# Estimates from a network trained on simulations for real and hypothetical materials

compound & method & remark & Φ$_{Bn}$ [eV] \\
\hline
Ta$_{2}$B in contact with InGaP$_{2}$(001) & ML-r2SCAN with HSE06 band edges & this method failed a lab check & 0.75 \\
TiPt$_{8}$ in contact with InP(001) & ML-r2SCAN with HSE06 band edges & this method failed a lab check & 0.42 \\
PdGa in contact with 4H-SiC(000$\bar{1}$) & ML-r2SCAN with HSE06 band edges & this method failed a lab check & 1.76 \\
MnSi on diamond(001) & ML-r2SCAN with HSE06 band edges & this method failed a lab check & 4.33 \\